Properties predicted by machine learning.

We ran ML-r²SCAN on PdMg6Zr (space group #187) and found that its mean interband ε2 from 800 to 2500 nm is 45.3. We ran ML-r2SCAN+rVV10 on UTeI (space group #160) and found that its universal anisotropy index is 2.05. When Y3AlSe6 (space group #36) is calculated with ML-r2SCAN+rVV10 shifted to the HSE06 gap, the direct absorption at 589 nm is 0.0 per μm. When Y2Cu2TeSe2S (space group #115) is calculated with ML-r²SCAN, the vibrational free energy (50 K) is 25.3 meV/atom. We ran ML-r2SCAN+rVV10 on YIn3O6 (space group #122) and found that its volume is 13.6 Å³ per atom. When Cu2Te2O5Cl2 (space group P-4) is calculated with ML-r²SCAN, the volume is 17.5 Å³ per atom. When Be6Si3Ge2TeP12 (space group I-4) (at 300 K) is calculated with ML-r²SCAN, the lattice thermal diffusivity is 17.1 mm²/s. We ran ML-r²SCAN on Ni6ClIr5 (space group Immm) and found that its colour CIELAB (L*) is 86.1. When TlAg3S2 (space group #164) is calculated with ML-r2SCAN+rVV10 shifted to the HSE06 gap, the refractive index at 589 nm (across c) is 3.19. We ran ML-r2SCAN+rVV10 shifted to the HSE06 gap on KIBr4 (space group P21/c) and found that its efficiency of an ideal solar cell 0.5 μm thick by direct absorption is 6.1 %. We ran ML-r²SCAN on Hf5Rh4Co (space group #123) and found that its cohesive energy is 6.66 eV/atom. We ran ML-r²SCAN on Zr2Mn2Al4Mo2Pt (space group #119) and found that its hydrostatic bulk modulus is 141 GPa. We ran ML-r²SCAN on SrCa2Y6O12 (space group #174) and found that its electron density of states mass is 1.24 m_e. When TiVS5 (space group #11) is calculated with ML-r2SCAN+rVV10, the size of the spin polarisation at Fermi level is 2.5 %. When KLiUS3 (space group #63) is calculated with ML-r²SCAN, the Young's modulus is 47.8 GPa. We ran ML-r²SCAN on NaTiF4 (space group #60) and found that its elastic constant (C66) is 25.8 GPa.